# Neural-network predictions for possibly hypothetical materials (not simulated directly)

[ML-r²SCAN with HSE06 band edges] Ba1 Nd2 O5 Pd1 (space group #127), neodymium antisite on the palladium site, at the defect's most favorable μ limit (remark: further charges may be stable): formation energy with the Fermi level at midgap = 2.72 eV
[ML-r²SCAN] LaYO₂(CN₂) (space group #156), V_Y[0], Y-rich: E_f = 12.72 eV
[ML-GGA-PBEsol] TiSiNi₆Os₃ (space group #150): predicted VBM–CBM gap = 0.00 eV
[ML-r²SCAN+rVV10] C₁₁H₁₄BrClO₂ (space group #2): m_h* = 9.4 m₀
[ML-r²SCAN with HSE06 band edges] Ba4NpCd2IrO12 (space group P21/c), Ba vacancy (remark: further charges may be stable): transition level ε(0/+) measured from the VBM = 0.56 eV
[ML-r²SCAN with HSE06's shift] amorphous 51.1ZrO₂–37.8GeO₂–11.1La₂O₃ (mol%) (remark: a learned potential made the glass; this method failed a lab check): predicted Tauc gap = 5.27 eV
[ML-r²SCAN+rVV10] CaMo₆Te₈ (space group #148): ΔE_f = -0.46 eV/atom
[ML-RPBE] Ba2Ir3O8 (space group C2/m), (100) surface: E_ads of CO (RPBE) = -0.93 eV
[ML-r²SCANh] Mg₆Zr₂CdAs₄P₈ (space group #82) (remark: without LO-TO splitting): highest Γ-point phonon frequency = 419 cm^-1
[ML-r²SCAN+rVV10] amorphous Si₀.₈₈La₀.₁₂O₁.₅₃₄N₀.₂₇₁ (remark: a learned potential made the glass): Young's modulus = 85 GPa
[ML-r²SCAN+rVV10] Cs4GeS4 (space group P42/nmc), (112) surface, from the bulk band edges: ionization potential (IP) = 3.57 eV
[ML-r²SCAN] amorphous Zr48B32Nb20 (remark: a learned potential made the glass): formation energy = -0.22 eV/atom